Fm-3m Pt(111) on Fm-3m CrN(100) by ML-r2SCAN+rVV10 with HSE06 band edges (remark: this method failed a lab check) -> n-SBH 0.51 eV
orthorhombic Sb2Se3(101) with a B2 YAg(100) overlayer, lattice match 2 by ML-r2SCAN+rVV10 with HSE06 band edges (remark: this method failed a lab check) -> n-SBH 0.42 eV
tetragonal BiOCl(001) with a hexagonal C(0001) overlayer by ML-r2SCAN+rVV10 with HSE06 band edges (remark: this method failed a lab check) -> n-SBH -0.13 eV
tetragonal BaWO4(112) with a hexagonal LaGa2(10-12) overlayer, lattice match 4 by ML-r2SCAN+rVV10 with HSE06 band edges (remark: this method failed a lab check) -> n-SBH 0.96 eV